compound	symmetry	functional	elastic modulus c$_{11}$ [GPa]
La$_5$InSi$_2$	I4/mcm	ML-DFT-r2SCAN	80